We used a machine-learned model to estimate what the named method would give for every value below; these are not calculations or measurements. Some random noise has been added.

The short answer is that the surrogate HSE binding energy (positive if they attract) (between neutral defects) for a defect pair of a W-on-Ga substitution and a Ba-on-Ga substitution in GaN is 1.10 eV.
The surrogate HSE prediction for the binding energy (positive if they attract) (between neutral defects) of the (Be(Sr) + Pt(Sr)) complex in antiferrodistortive TiSrO3 is 0.27 eV.
The surrogate HSE data give the binding energy for neutral pair from neutral constituents (energy cost of separating the pair) for the V_O-Ru_i complex in α-SnO as 1.2 eV.
Q: What is the surrogate HSE association energy for neutral defects (positive if bound) for indium incorporated on the titanium sublattice neighboring interstitial titanium (In_Ti–Ti_i) in anatase (O2Ti)? A: 3.9 eV.
The value we adopt for the surrogate HSE pairing energy (neutral pair from neutral constituents, isolated defects minus complex) of a nearest-neighbor Fe_Ge–Si_Ge pair in quartz-type germanium oxide is 1.2 eV.
For Br on N's site next to Se on N's site in h-BN (P63/mmc), we find the surrogate HSE binding energy E_b for neutral defects (positive if bound) to be 2.8 eV.
What does surrogate HSE give for the pairing energy (neutral pair from neutral constituents, positive means attraction) of a vacancy of Zn next to As on O's site in InGaZnO4 (P2/m, an ordered alloy)? about 3.6 eV.
In the surrogate HSE description of substitutional C on the O site adjacent to interstitial Mo in m-hafnia, the binding energy of the complex (energy cost of separating the pair) for neutral pair from neutral constituents is about 5.59 eV.
For the binding energy (positive if they attract) (between neutral defects) for the carbon–manganese complex (C_{O}–Mn_{Ti}) in anatase TiO2, the surrogate HSE value is about 2.46 eV.
Using surrogate HSE, we find that the neutral-state binding energy for a defect pair in 1L-MoSe2 with one gold atom adsorbed on the sheet next to tantalum substituting for Mo is 1.43 eV.
Evaluating the binding energy (positive if they attract) (between neutral defects) for Ni on In's site next to Sb on O's site in bixbyite In2O3 (Ia-3) with surrogate HSE gives 1.49 eV.
If surrogate HSE is used for a pair made of an O-site vacancy and substitutional P on the Si site (V_O–P_Si) in zircon-type HfSiO4, the resulting binding energy for neutral pair from neutral constituents (isolated defects minus complex) is 1.3 eV.
Within surrogate HSE, the binding energy of the complex (positive = bound) for neutral defects for a vacancy of Ti next to Pd on Ti's site in rutile TiO2 (P42/mnm) comes to 0.0 eV.
Modelling the Au-Hf pair (Au_i–Hf_i) in rutile GeO2 (P42/mnm) with surrogate HSE, one finds that the E_b for neutral pair from neutral constituents (positive means attraction) is about 0.9 eV.
The surrogate HSE data give the binding energy (positive if they attract) (between neutral defects) for the Zn<sub>i</sub>–Ru<sub>i</sub> complex in zinc-blende gallium antimonide as 1.4 eV.
